Machine-learning estimates, not calculations

According to surrogate HSE, La on Hf's site next to interstitial Na in monoclinic HfO2 (P21/c) (remark: shallow levels aren't counted) has a transition level ε(2+/+) measured from the VBM of 0.2 eV.

According to ML-HSE, a nearest-neighbor Ag_C–O_Si pair in 4H-silicon carbide (P63mc, no. 186) (remark: shallow levels aren't counted) has a transition level ε(2+/+) measured from the VBM of 0.25 eV.